ML estimates for possibly hypothetical materials (not first-principles results).

ML-HSE gives vanadium on the Y site in monoclinic Y2OS2 in P21/c, no. 14 (remark: further charges may be stable) an E(1+/0) - E_VBM of 0.7 eV.
ML-r2SCAN with HSE06 band edges gives Ti on the Al site in tetragonal ordered Ga0.5Al0.5As in I-42d, no. 122 (remark: further charges may be stable) an E(1+/0) - E_VBM of 0.7 eV.
ML-HSE gives Cu on the O site in monoclinic GaNbO4 in C2/m, no. 12 (remark: further charges may be stable) an E(1+/0) - E_VBM of 3.4 eV.
ML-DD-RSH-CAM predicts that N on O's site in KLi4NbO5 in P-1 (remark: further charges may be stable) has an E(1+/0) - E_VBM of 2.6 eV.
ML-HSE gives a vacant Ga site in tetragonal MgGa2SnAs4 in I-42m, no. 121 (remark: further charges may be stable) an E(1+/0) - E_VBM of 0.8 eV.
ML-PBE0 predicts that Tl on Bi's site in Bi2O3 in R-3c (remark: further charges may be stable) has an E(1+/0) - E_VBM of 0.7 eV.
ML-HSE gives N on Rh's site in Rh11O15N in P1 (remark: further charges may be stable) an E(1+/0) - E_VBM of 0.5 eV.
ML-HSE gives Cr on Ca's site in Ba3Ca2Ti2N6 in C2/c (remark: further charges may be stable) an E(1+/0) - E_VBM of 1.8 eV.
ML-DD-RSH-CAM predicts that Nb on the Hf site in tetragonal Y2Hf2O5Se2 in I4/mmm, no. 139 (remark: further charges may be stable) has an E(1+/0) - E_VBM of 1.5 eV.
ML-HSE gives Cl on the O site in rhombohedral Li7TaO6 in R3, no. 146 (remark: further charges may be stable) an E(1+/0) - E_VBM of 5.2 eV.
ML-HSE predicts that a vacant Si site in tetragonal HfSiO4 in I41/a, no. 88 (remark: further charges may be stable) has an E(1+/0) - E_VBM of 1.7 eV.
ML-r2SCAN+rVV10 with HSE06 band edges predicts that O on the Se site in orthorhombic Ba2GeSe4 in Ama2, no. 40 (remark: further charges may be stable) has an E(1+/0) - E_VBM of 0.2 eV.